Machine-learning estimates for possibly hypothetical materials

ML-HSEsol run on orthorhombic ordered BaTe0.8Se0.2 (Immm) finished: static dielectric constant ε_0 = 12
ML-DFT (r2SCAN) run on orthorhombic NaNH2 (Fddd) finished: static dielectric constant ε_0 = 5.5
ML-DFT (r2SCAN) run on Ba2LaSbO6 (Cmcm) finished: static dielectric constant ε_0 = 24
ML-r2SCANh run on Li2SrSiO4 (Ama2) finished: static dielectric constant ε_0 = 9
ML-DFT (r2SCAN) run on rhombohedral NaY2InS4 (R-3m) finished: static dielectric constant ε_0 = 26
ML-r2SCAN and HSE06 run on Sr2Sn3O8 (C2/m) finished: static dielectric constant ε_0 = 9
ML-DFT (r2SCAN) run on tetragonal Ba2SeO5 (I4cm) finished: static dielectric constant ε_0 = 12
ML-DFT (r2SCAN) run on orthorhombic ZnIn(AsO4)F2 (Pna21) finished: static dielectric constant ε_0 = 9
ML-DFT (r2SCAN) run on rhombohedral In6TeO12 (R-3) finished: static dielectric constant ε_0 = 15
ML-DFT (r2SCAN) run on rhombohedral Sr3NiPdO6 (R-3c) finished: static dielectric constant ε_0 = 13
ML-r2SCAN+U and HSE06 run on triclinic SrW4O8 (P-1) finished: static dielectric constant ε_0 = 15
ML-r2SCANh run on monoclinic MgSnO2F2 (Pc) finished: static dielectric constant ε_0 = 9
ML-r2SCAN and HSE06 run on Cu5O2(NO4)2 (P-1) finished: static dielectric constant ε_0 = 7
ML-r2SCANh run on orthorhombic Zn2GeO4 (Pnma) finished: static dielectric constant ε_0 = 7
ML-DFT (r2SCAN) run on tetragonal TlIO4 (I41/a) finished: static dielectric constant ε_0 = 14
ML-r2SCANh run on triclinic ordered Ta1.5Nb0.5CdO6 (P-1) finished: static dielectric constant ε_0 = 48
ML-r2SCAN+U and HSE06 run on NaNi(TeO4)F·2H2O (P21/m) finished: static dielectric constant ε_0 = 7
ML-r2SCAN+U and HSE06 run on orthorhombic MnCoSiO4 (Pnma) finished: static dielectric constant ε_0 = 9
ML-DFT (r2SCAN) run on tetragonal SrCaO(O2) (P4/nmm) finished: static dielectric constant ε_0 = 20
ML-r2SCAN and HSE06 run on monoclinic Nd3LuO4F4 (C2/m) finished: static dielectric constant ε_0 = 14
ML-DFT (r2SCAN) run on tetragonal CaLaH3F2 (P-4m2) finished: static dielectric constant ε_0 = 13
ML-r2SCAN+U and HSE06 run on cubic FeCl3 (Pm-3m) finished: static dielectric constant ε_0 = 12
ML-r2SCAN and r2SCAN+rVV10 run on rhombohedral TlDyS2 (R-3m) finished: static dielectric constant ε_0 = 22
ML-DFT (r2SCAN) run on hexagonal MgPtO3 (P63mc) finished: static dielectric constant ε_0 = 10